Estimates for ideal, clean interfaces

formula; functional; remark; work of separation [J/m²]
TiH2(112)/Ca4P2O(001); ML-r²SCAN+rVV10; this method failed a lab check: work of separation; 1.6
GaAsO4(01-12)/KI(100); ML-r²SCAN+rVV10; -; 0.4
MoC(10-10)/Ba2ZrO4(001); ML-r²SCAN+rVV10; this method failed a lab check: work of separation; 0.8
I41/amd Mo2N(101) on P-6m2 WC(11-20); ML-r²SCAN+rVV10; -; 5.5
ThN(111)/Sn(110); ML-r²SCAN+rVV10; -; 2.5
Fm-3m Pt(111) on P4/mmm CuAu(110); ML-r²SCAN+rVV10; -; 3.5
NbGa3(112)/Cu3VSe4(110); ML-r²SCAN+rVV10; this method failed a lab check: work of separation; 1.2
TaTe2(20-1)/CuAu(101); ML-r²SCAN+rVV10; -; 1
cubic PbTiO3(100)/NaI(100); ML-r²SCAN+rVV10; -; 0.5
Pd3Sn(111)/AuSn4(001); ML-r²SCAN+rVV10; -; 2
LiZnN(110)/AlGaAs2(100) [zincblende (110)]; ML-r²SCAN+rVV10; -; 1.4
Ti5Si3(10-11)/Ag2O3(110); ML-r²SCAN+rVV10; this method failed a lab check: work of separation; 8.3